Estimated by a model fitted to DFT

With ML-predicted r²SCAN+rVV10, we obtain for L12 NbRh3(111) deposited on trigonal La2O2Se(0001) (remark: this method failed a lab check: work of separation) an interface separation energy of 1.68 J m⁻².

With ML-predicted r²SCAN+rVV10, we obtain for orthorhombic SrSn(111) deposited on cubic ErAuSn(110) (remark: this method failed a lab check: work of separation) an interface separation energy of 1.48 J m⁻².

Calculations on cubic AcH2(111) deposited on rhombohedral SnSb2Te4(0001) with ML-predicted r²SCAN+rVV10 (remark: this method failed a lab check: work of separation) yield an interface separation energy of 1.38 J m⁻².

Calculations on trigonal Ta2C(0001) deposited on hexagonal AlN(0001)B with ML-predicted r²SCAN+rVV10 (remark: this method failed a lab check: work of separation) yield an interface separation energy of 4.35 J m⁻².

With ML-predicted r²SCAN+rVV10, we obtain for rhombohedral As(0001) deposited on triclinic Bi4O7(010) (remark: this method failed a lab check: work of separation) an interface separation energy of 0.32 J m⁻².

With ML-predicted r²SCAN+rVV10, we obtain for β-PbF2(110) deposited on tetragonal CuGaS2(110) an interface separation energy of 0.52 J m⁻².

Calculations on B2 YAg(111) deposited on trigonal BeF2(10-10) with ML-predicted r²SCAN+rVV10 (remark: this method failed a lab check: work of separation) yield an interface separation energy of 1.24 J m⁻².

With ML-predicted r²SCAN+rVV10, we obtain for AlB2-type ThNi2(10-10) deposited on orthorhombic BaCu2Se2(001) (remark: this method failed a lab check: work of separation) an interface separation energy of 2.74 J m⁻².

With ML-predicted r²SCAN+rVV10, we obtain for Pnma Cr3C2(001) on R-3m Sr3P2O8(01-12) (remark: this method failed a lab check: work of separation) an interface separation energy of 1.28 J m⁻².

Calculations on trigonal Sb2Te(0001) deposited on hexagonal Mg(10-11) with ML-predicted r²SCAN+rVV10 yield an interface separation energy of 0.88 J m⁻².

With ML-predicted r²SCAN+rVV10, we obtain for Pt(111)/Ti-terminated Ti2GaC(0001) (211 MAX structure) (remark: this method has passed no lab check, and failed one on pairs that react) a work of interfacial separation per unit area of 6.13 J m⁻².

Calculations on orthorhombic Ru5Si3(100) deposited on bcc V(110) with ML-predicted r²SCAN+rVV10 yield an interface separation energy of 5.64 J m⁻².